Estimated by a model fitted to DFT

Within surrogate r2SCAN+rVV10, P4/mmm MnPd(001) on P4/nmm SrTiN2(001) (remark: this method failed a lab check: work of separation) is found to have a work of interfacial separation of 1.7 J/m^2.
Y₅Si₃(101̄0) with a TiAlN₂(110) [rock salt (100)] overlayer was studied in surrogate r2SCAN+rVV10, where its work of interfacial separation equals 1.7 J/m^2.